Machine-learning estimates, not calculations

θ-Al2O3 in C2/m, N on O's site next to interstitial Li by ML-estimated HSE06 (remark: shallow levels aren't counted) → transition level ε(1+/0) measured down from the CBM 4.79 eV